Rough figures, taken from calculations and perturbed at random

Task: estimate the approximate HSE06 result for the Fe_Ga-H_i complex in wurtzite GaN.
Answer: binding energy (positive if they attract) (between neutral defects) 2.77 eV

Q: What does approximate HSE06 give for Si on Zr's site next to a vacancy of Zr in monoclinic ZrO2 (remark: Si_Zr–v_Zr(-4) may not be converged; v_Zr can rearrange into a lower defect)?
A: The binding energy for E_F pinned at mid-gap is 2.26 eV.

Q: What does approximate HSE06 give for Ge on the C sublattice and the H_i defect side by side in diamond (remark: Ge_C–H_i(0) is lower with its parts further apart)?
A: The charge-conserving binding energy for Ge_C(0) + H_i(0) → Ge_C–H_i(0) is -0.91 eV.

Task: estimate the approximate HSE06 result for In occupying one Si site paired with the Fe_i defect at nearest-neighbour distance in c-Si.
Answer: charge-neutral pair binding energy 1.52 eV

Task: estimate the approximate HSE06 result for the Ag_Zn-Na_Zn pair in wurtzite ZnO in P63mc (remark: a level of Na_Zn may be missing).
Answer: complex binding energy for total charge -1 -0.07 eV

Q: What does approximate HSE06 give for In on Hf's site next to Ti on Hf's site in monoclinic HfO2?
A: The energy released by the reaction In_Hf(-1) + Ti_Hf(0) → In_Hf–Ti_Hf(-1) is -0.32 eV.

Q: What does approximate HSE06 give for the nearest-neighbour pair of the F_O substitutional defect and N occupying one O site in HfSiO4 in I41/amd (remark: F_O–N_O(+5) may not be converged; the host may rearrange around F_O–N_O(+5))?
A: The binding energy for F_O(+1) + N_O(+4) → F_O–N_O(+5) is -1.72 eV.

Q: What does approximate HSE06 give for the nearest-neighbour pair of a vacancy left by a missing C atom and the V_C defect in 4H-SiC?
A: The energy gain upon v_C(+2) + v_C(+2) → v_C–v_C(+4) is -1.52 eV.

Q: What does approximate HSE06 give for substitutional carbon on the oxygen sublattice paired with germanium in place of one aluminum atom in α-Al2O3?
A: The reaction energy gain for C_O(0) + Ge_Al(+1) → C_O–Ge_Al(+1) is 1.38 eV.

Task: estimate the approximate HSE06 result for one Si atom in place of a host N atom directly beside the P_Si substitutional defect in beta-Si3N4 (remark: P_Si–Si_N(+2) can rearrange into a lower defect; the host may rearrange around P_Si–Si_N(+2); P_Si–Si_N can rearrange into a lower defect).
Answer: equilibrium binding energy at the valence band's top 0.49 eV

Task: estimate the approximate HSE06 result for a nearest-neighbor pair of a Ta atom occupying a Hf site and La on the Zr site in HfZrO4 in Pc (an ordered alloy) (remark: some electrons of La_Zr–Ta_Hf(-4) may be the host's own; some electrons of Ta_Hf(-3) may be the host's own).
Answer: complex binding energy for total charge -4 -0.19 eV

Task: estimate the approximate HSE06 result for Be on B's site next to Be on B's site in c-BN (remark: a level of Be_B–Be_B(0) may be missing).
Answer: binding energy (positive if they attract) (between neutral defects) 0.67 eV

Task: estimate the approximate HSE06 result for an interstitial H atom adjacent to In at a site normally held by Ga in zinc-blende GaAs in F-43m.
Answer: reaction energy gain for In_Ga(0) + H_i(-1) → In_Ga–H_i(-1) -0.06 eV

Q: What does approximate HSE06 give for one Zn atom in place of a host In atom adjacent to the Al_In substitutional defect in bixbyite In2O3 in Ia-3 (remark: the host may rearrange around Al_In–Zn_In(+1); the host may rearrange around Zn_In(+1))?
A: The binding energy for E_F pinned at the host's own trapped hole's level is 0.36 eV.

Q: What does approximate HSE06 give for Sb on Sn's site next to a vacancy of Sn in tetragonal rutile SnO2 (remark: Sb_Sn–v_Sn can rearrange into a lower defect; v_Sn(-4) may not be converged; v_Sn can rearrange into a lower defect)?
A: The binding energy (positive if they attract) (Fermi level at the conduction band's bottom) is 2.08 eV.

Task: estimate the approximate HSE06 result for Fe on the Ga site paired with Li in place of one Ga atom in β-Ga2O3 in C2/m.
Answer: stabilization energy of the pair in Fe_Ga(0) + Li_Ga(0) → Fe_Ga–Li_Ga(0) 0.43 eV

Q: What does approximate HSE06 give for S on O's site next to interstitial K in α-quartz SiO2 (remark: the host may rearrange around S_O–K_i(0))?
A: The binding energy, neutral complex from neutral partners is 0.53 eV.

Task: estimate the approximate HSE06 result for As on Ge's site next to Sb on Ge's site in rutile GeO2 in P42/mnm.
Answer: binding energy in the neutral charge state 0.61 eV

Task: estimate the approximate HSE06 result for a vacancy left by a missing Zn atom and the Li_Zn substitutional defect on neighbouring sites in crystalline InGaZnO4, with Ga and Zn ordered in rows.
Answer: binding energy of the pair in charge state -3 -0.92 eV

Task: estimate the approximate HSE06 result for a nearest-neighbor pair of a hydrogen atom at an interstitial site and a vacant oxygen site in sinoite (Si2N2O).
Answer: fixed-charge binding energy (q = -2) 0.64 eV

Task: estimate the approximate HSE06 result for the nearest-neighbour pair of the Zn_Ga substitutional defect and Sn on the In sublattice in In0.5Ga0.5As, with In and Ga in alternate (001) planes (the real alloy is mostly random).
Answer: charge-conserving binding energy for Sn_In(+1) + Zn_Ga(-1) → Sn_In–Zn_Ga(0) 0 eV

Task: estimate the approximate HSE06 result for N in place of one O atom paired with a H_i interstitial in rhombohedral LaAlO3.
Answer: binding energy of the +5 complex -0.54 eV

Task: estimate the approximate HSE06 result for the nearest-neighbour pair of C substituting for S and the S monovacancy in 2H-WS2.
Answer: equilibrium binding energy at mid-gap 0.9 eV